Rough figures, taken from calculations and perturbed at random.

Based on approximate r2SCAN+rVV10, the work of separation for a Rh(001) coating on ZrO2(100) (polar orthorhombic hafnia type) (remark: this method failed a lab check: a work of adhesion's change between two substrates) is estimated at about 2.19 J/m².
The approximate r2SCAN+rVV10 with HSE06 band edges data give the hole barrier for the AlTi4N3(0001) [P6_3/mmc]/La2O3(0001) [P-3m1] interface (remark: this method failed a lab check: a barrier's change between two metals on one substrate) as 5.0 eV.
The approximate PBE0 result for the binding energy (positive if they attract) (N_O(-1) + W_Hf(-4) → N_O–W_Hf(-5)) of Hf-site W neighboring O-site N (W_Hf–N_O) in ordered Hf0.5Zr0.5O2 (Pc, #7, long-range-ordered alloy) (remark: some electrons of N_O–W_Hf(-5) may be the host's own; N_O–W_Hf(-5) may not be converged; some electrons of W_Hf(-4) may be the host's own; a level of N_O–W_Hf may be missing) is about -0.29 eV.
Evaluating the shift of the electron barrier for As for Si in plane 2 (site 4, with 1 Ti and 4 Si as neighbours) at a contact of amorphous Ti0.50Si0.50 on Si, sample 15 with approximate HSE06+SOC gives about -0.3 eV.
For boron substituted for aluminum or gallium at the interface between Al0.25Ga0.75N and the GaN(0001) substrate (at a coverage of 2.85 × 10¹⁴ atoms cm⁻²), we find the approximate r2SCAN meta-GGA segregation energy (from the interior of GaN) to be about 0.0 eV.
Approximate PBE0 puts the binding energy (positive if they attract) (Si_Al(+1) + v_Al(+2) → Si_Al–v_Al(+3)) for an Al vacancy neighboring Al-site Si (V_Al–Si_Al) in α-aluminium oxide (remark: Si_Al–v_Al(+3) can rearrange into a lower defect; the host may rearrange around Si_Al–v_Al(+3); Si_Al–v_Al can rearrange into a lower defect; v_Al(+2) can rearrange into a lower defect; the host may rearrange around v_Al(+2); v_Al can rearrange into a lower defect) at -0.70 eV.
Approximate HSE06 hybrid DFT predicts the shift of the band offsets (In0.5Ga0.5P less GaAs) for scandium substituted for gallium or indium at the interface between In0.5Ga0.5P and the GaAs(001) substrate (at a coverage of 1.56 × 10¹⁴ atoms cm⁻²) to be 0.0 eV.
In this work, the metastable transition level below conduction band (+2/+1) for a Ga self-interstitial neighboring N-site C (Ga_i–C_N) in α-gallium(III) nitride at the approximate HSE06 hybrid DFT level is 0.87 eV.
The energy relative to the main interface site (as an interstitial, in the interior of Ge) obtained with approximate r2SCAN meta-GGA for H in an interfacial interstitial site of the Ge-on-Si0.25Ge0.75(001) heterostructure (at a coverage of 1.59 × 10¹⁴ atoms cm⁻²) (remark: the alloy is an ordered stand-in) is 0.05 eV.
For reference, the approximate HSE06 hybrid DFT binding energy (positive if they attract) (B_Si(-1) + Si_Hf(-1) → B_Si–Si_Hf(-2)) for antisite Si on the Hf sublattice neighboring Si-site B (Si_Hf–B_Si) in hafnon (hafnium orthosilicate) is 0.53 eV.
The approximate r2SCAN meta-GGA value of the migration barrier (in all three dimensions) for vacancy-assisted diffusion of substitutional Pd on Ni sites in fluorite-type nickel disilicide (remark: In r2SCAN the search met a form with two or more host atoms on other elements' sites, 2.0 eV under the path's top) is 3.09 eV.
With approximate r2SCAN meta-GGA, the migration barrier (along [0 0 1]) for La_i diffusion in zircon-type hafnium orthosilicate (q = +3) is 1.91 eV.
For the hole barrier from the lower sheet into the upper for PbFI/WS2 bilayer (remark: this method failed a lab check: barrier for holes), the approximate r2SCAN+rVV10 with HSE06 band edges value is 1.3 eV.
The approximate HSE06+SOC number for the hole barrier from the first layer into the second of a Mg0.875Cd0.125Te/MgTe heterostructure (substrate: CdTe(001)) is 0.01 eV.
This section concerns P for Ge in plane 3 (site 4, with 3 Ge and 1 Si as neighbours) at a contact of amorphous Ti0.50(Si,Ge)0.50 on Si0.5Ge0.5, sample 4, whose segregation energy from the bulk in approximate r2SCAN (VASP, relaxed) is about -0.43 eV.
